{"compound": "P6₃/mmc Ru(0001)/Fdd2 Au₂O₃(110)", "method": "ML-r²SCAN+rVV10 with HSE06 band edges", "remark": "this method failed a lab check", "p-SBH [eV]": 1.21}
{"compound": "Pnma Ni2Si(001) on P2/c YTaO4(001)", "method": "ML-r²SCAN+rVV10 with HSE06 band edges", "remark": "this method failed a lab check", "p-SBH [eV]": 4.45}
{"compound": "Fm-3m TiN(100)/Pnma LaInO₃(100)", "method": "ML-r²SCAN+rVV10 with HSE06 band edges", "remark": "this method failed a lab check", "p-SBH [eV]": 3.66}
{"compound": "P-3m1 HfTe₂(0001)/Pm-3m Ca₃SnO(100)", "method": "ML-r²SCAN+rVV10 with HSE06 band edges", "remark": "this method failed a lab check", "p-SBH [eV]": -0.40}
{"compound": "Cmcm YSi(010)/P-3m1 La₂O₂S(0001)", "method": "ML-r²SCAN+rVV10 with HSE06 band edges", "remark": "this method failed a lab check", "p-SBH [eV]": 3.48}
{"compound": "I4₁md NbP(001)/P-3m1 MgO₂H₂(0001)", "method": "ML-r²SCAN+rVV10 with HSE06 band edges", "remark": "this method failed a lab check", "p-SBH [eV]": 5.12}
{"compound": "Pbcn W₂C(101)/F-43m AlP(110)", "method": "ML-r²SCAN+rVV10 with HSE06 band edges", "remark": "this method failed a lab check", "p-SBH [eV]": 1.59}
{"compound": "Cmcm Nb₂B₃(010)/Imma SiB₃(110)", "method": "ML-r²SCAN+rVV10 with HSE06 band edges", "remark": "this method failed a lab check", "p-SBH [eV]": 1.23}